formula	symmetry	theory	minimum unscreened ħω_p over polarizations [eV]
Y2Pt2Cd	Cmmm	ML-DFT (r2SCAN)	3.78
Ba2Y4Sn3Al	P-4m2	ML-DFT (r2SCAN)	0.83